Estimated by a model fitted to DFT

compound & theory & remark & ideal work of separation (W$_{sep}$) [J m-2] \\
\hline
SrHfO$_{3}$(010) with a HgIn(10-14) overlayer & estimated r2SCAN+rVV10 & this method failed a lab check: work of separation & 0.77 \\
Sr$_{2}$ZnN$_{2}$(001) with a cubic GaN(100) overlayer & estimated r2SCAN+rVV10 & - & 2.25 \\
Ag$_{2}$ZnSnS$_{4}$(110) with a LaCd(100) overlayer & estimated r2SCAN+rVV10 & this method failed a lab check: work of separation & 3.15 \\
PdSi(101) with an Al(110) overlayer & estimated r2SCAN+rVV10 & - & 2.18 \\
LaMg$_{2}$(100) with a CrB(010) overlayer & estimated r2SCAN+rVV10 & - & 2.62 \\
NaNO$_{3}$(10-11) with a RbO(011) overlayer & estimated r2SCAN+rVV10 & - & 0.47 \\
NbIr(100) with a Ti$_{6}$Ge$_{5}$(010) overlayer & estimated r2SCAN+rVV10 & - & 4.17 \\
WN(0001) with a Ta$_{2}$Si(211) overlayer & estimated r2SCAN+rVV10 & - & 5.89 \\
ZnTe(110) with an Er(0001) overlayer & estimated r2SCAN+rVV10 & this method failed a lab check: work of separation & 1.86 \\
NbIr$_{3}$(100) with a Mg(0001) overlayer & estimated r2SCAN+rVV10 & - & 4.04 \\
Im-3m Mo(110) on I4/mcm Hf2Ge(101) & estimated r2SCAN+rVV10 & - & 4.45 \\
AlSb(110) with a Cu(100) overlayer & estimated r2SCAN+rVV10 & this method failed a lab check: work of separation & 1.83 \\